Properties predicted by machine learning for materials that may not exist (not simulated directly).

Calculations on AgAlCr4S8 [#216] with ML-r²SCAN yield a predicted energy band gap of 1.43 eV.